Machine-learning estimates, not calculations

Q: What does surrogate r²SCAN+rVV10 give for Ir(111) on Y2Si2O7(110) (thortveitite structure) (remark: this method failed a lab check: a work of adhesion's change between two substrates)?
A: The work of separation is 1.09 J/m².

Q: What does surrogate r²SCAN+rVV10 give for an orthorhombic NiSi(001)/rhombohedral InF$_3$(01-12) junction (remark: this method failed a lab check: work of separation)?
A: The work of separation is 1.27 J/m².

Task: estimate the surrogate r²SCAN+rVV10 result for a cubic Au(111)/orthorhombic Rb$_2$S$_3$(010) junction (remark: this method failed a lab check: work of separation).
Answer: work of separation 0.73 J/m²

Task: estimate the surrogate r²SCAN+rVV10 result for a tetragonal WSi$_2$(110)/rhombohedral NaInS$_2$(10-14) junction (remark: this method failed a lab check: work of separation).
Answer: work of separation 0.99 J/m²

Q: What does surrogate r²SCAN+rVV10 give for a cubic GaAs(110)/orthorhombic Bi$_2$GeO$_5$(100) junction?
A: The work of separation is 1.13 J/m².

Task: estimate the surrogate r²SCAN+rVV10 result for V(110) on MoN(0001) (δ-MoN structure) (remark: this method has passed no lab check, and failed one on pairs that react).
Answer: work of separation 6.24 J/m²

Q: What does surrogate r²SCAN+rVV10 give for NbIr(100) on LaCrO3(001) (remark: this method failed a lab check: work of separation)?
A: The work of separation is 3.32 J/m².

Task: estimate the surrogate r²SCAN+rVV10 result for a tetragonal NbP(103)/hexagonal Mo$_2$GaC(0001) junction.
Answer: work of separation 4.42 J/m²

Q: What does surrogate r²SCAN+rVV10 give for R-3m Sb(0001) on I41/a CaMoO4(112) (remark: this method failed a lab check: work of separation)?
A: The work of separation is 0.35 J/m².

Task: estimate the surrogate r²SCAN+rVV10 result for P63/mmc Ti2GaC(0001) on Fd-3m SrPd2(111).
Answer: work of separation 2.57 J/m²

Task: estimate the surrogate r²SCAN+rVV10 result for an orthorhombic LaRhO$_3$(001)/orthorhombic FeAs$_2$(010) junction.
Answer: work of separation 1.62 J/m²

Q: What does surrogate r²SCAN+rVV10 give for a tetragonal Nb$_3$B$_2$(100)/cubic GeTe(110) junction (remark: this method failed a lab check: work of separation)?
A: The work of separation is 3.3 J/m².

Task: estimate the surrogate r²SCAN+rVV10 result for a cubic LiZn(100)/cubic Ag$_2$O(100) junction (remark: this method failed a lab check: work of separation).
Answer: work of separation 3.21 J/m²

Q: What does surrogate r²SCAN+rVV10 give for C2/m NbTe2(10-1) on P4/nmm BiOF(001) (remark: this method failed a lab check: work of separation)?
A: The work of separation is 0.21 J/m².

Task: estimate the surrogate r²SCAN+rVV10 result for a hexagonal Sc$_5$Ge$_3$(0001)/cubic MgPd(111) junction.
Answer: work of separation 3.43 J/m²

Q: What does surrogate r²SCAN+rVV10 give for a cubic Pt(111)/hexagonal CdSe(11-20) junction (remark: this method failed a lab check: work of separation)?
A: The work of separation is 1.66 J/m².

Q: What does surrogate r²SCAN+rVV10 give for an orthorhombic Ir$_2$Si(001)/tetragonal Sr$_3$Ti$_2$O$_7$(001) junction (remark: this method failed a lab check: work of separation)?
A: The work of separation is 1.59 J/m².

Task: estimate the surrogate r²SCAN+rVV10 result for an orthorhombic ZrPtGe(001)/tetragonal TaNi$_2$(110) junction.
Answer: work of separation 4.05 J/m²

Q: What does surrogate r²SCAN+rVV10 give for a tetragonal CuAl$_2$(110)/cubic FeNi$_3$(111) junction?
A: The work of separation is 4.1 J/m².

Task: estimate the surrogate r²SCAN+rVV10 result for Cmce P(010) on F-43m ZnS(110).
Answer: work of separation 0.24 J/m²

Task: estimate the surrogate r²SCAN+rVV10 result for an orthorhombic NiGe(101)/tetragonal Ba$_2$ZrS$_4$(110) junction (remark: this method failed a lab check: work of separation).
Answer: work of separation 1.28 J/m²

Q: What does surrogate r²SCAN+rVV10 give for an orthorhombic Bi$_2$TeO$_6$(010)/orthorhombic Bi$_2$GeO$_5$(100) junction?
A: The work of separation is 2.72 J/m².

Q: What does surrogate r²SCAN+rVV10 give for a cubic BaMoO$_3$(111)/orthorhombic ScAlN$_2$(100) [wurtzite (11-20)] junction (remark: this method failed a lab check: work of separation)?
A: The work of separation is 2.21 J/m².

Q: What does surrogate r²SCAN+rVV10 give for P4/nmm Ta2Se(001) on R-3m PtTe(0001)?
A: The work of separation is 0.47 J/m².